diplatinum silicide/zinc oxide (10-10) / ML-r2SCAN with HSE06 band edges (remark: this method failed a lab check) / φBn: -0.06 eV
film of a-Si0.8Ga0.2O1.9 on InGaAs2 / ML-r2SCAN with hybrid band edges (remark: a learned potential made the glass; this method failed a lab check) / conduction band offset (Si0.8Ga0.2O1.9 minus InGaAs2): 3.70 eV
cubic DyAlNiZn (F-43m) / ML-r2SCAN / E_form: -0.44 eV/atom
monoclinic Sr2PtTaO6 (C2/m) / ML-r2SCAN (remark: without LO-TO splitting) / maximum zone-center phonon frequency (no LO-TO splitting): 841 1/cm
CuAl2VN4 (I-42m), (102) surface / ML-r2SCAN / ionization potential (IP): 4.63 eV
ZrNi2Ga/Cd2SeTe(001) / ML-r2SCAN with HSE06 band edges (remark: this method failed a lab check) / φBn: -0.13 eV
orthorhombic Y2TaO5 (P2_12_12) / ML-r2SCAN / me*: 2.9 m₀
Cs2SO4 (Pnma), (102) surface / ML-r2SCAN / ionization potential (IP): 5.17 eV
Si16.7Ti14.3Te2.3O66.7 glass / ML-r2SCAN+rVV10 (remark: a learned potential made the glass) / Young's modulus: 68 GPa
Nb2W3Se8 (Pbam), Nb vacancy / ML-HSE06 (remark: further charges may be stable) / (+/0) CTL above the VBM: 0.28 eV
cubic NpPaBi12Te4 (Fm-3m) / ML-r2SCAN+rVV10 / bulk modulus B: 48.0 GPa
Cu2Au8Ge (Immm) / ML-r2SCAN / E_form: 0.04 eV/atom
Pa-3 ZnSe2(100) on P42/mnm SnO2(100) / ML-r2SCAN+rVV10 with HSE06 band edges / valence band offset ΔEv (positive if lower in SnO2): 3.01 eV
a-HfO2 with a crystalline Ta3ZrN4 metal gate / ML-r2SCAN (remark: a learned potential made the glass; this method failed a lab check) / effective work function of the metal on the dielectric: 4.47 eV
triclinic Sr2RuC18H18Br6 (P-1) / ML-r2SCAN+rVV10 / effective mass (holes): 7.2 m₀
orthorhombic Cs2NaLuAs2 (Ibam), point defect C_As, optimal growth conditions for forming the defect / ML-r2SCAN+rVV10 with HSE06 band edges (remark: further charges may be stable) / midgap formation energy: 2.82 eV
Te18.5Nb9.4Bi4.6O67.5 glass / ML-r2SCAN+rVV10 (remark: a learned potential made the glass) / dens.: 5.66 g/cm3
cubic HfMnCu4 (F-43m) / ML-r2SCAN / estimated band-gap energy: 0.00 eV
rhombohedral LiGdSe2 (R-3m), (10-11) slab, from the bulk band edges / ML-r2SCAN+rVV10 / ionization potential (IP): 5.38 eV
rhombohedral MgPd4Ga3 (R3) / ML-r2SCAN / plasma frequency ωp: 4.95 eV
amorphous In93Se4Ta3 oxide / ML-r2SCAN+rVV10 (remark: a learned potential made the glass) / E_form: -1.84 eV/atom
amorphous Cu46Ga41Sb13 oxide / ML-r2SCAN+rVV10 (remark: a learned potential made the glass) / Young's modulus: 95 GPa
hexagonal Ra2Sm2Ta2GeO12 (P6_422) / ML-HSE06 (remark: without LO-TO splitting) / maximum zone-center phonon frequency (no LO-TO splitting): 841 1/cm
fcc thorium(110)/orthorhombic Y3GaO6(110) stack / ML-r2SCAN+rVV10 (remark: this method failed a lab check) / interface separation energy: 1.69 J/m²